Crystal; Space group; Case; Method; Result
Cu₇Rh₄Li; P4mm; (104) surface plane; ML-RPBE; adsorption energy of COOH by RPBE -0.97 eV
aluminium sulphide; R-3m; (10-10) surface plane; an ML model of the study of adsorption in HSE06+D4 (starting from r²SCAN+rVV10's structures); adsorption energy of O by HSE06+D4 1.43 eV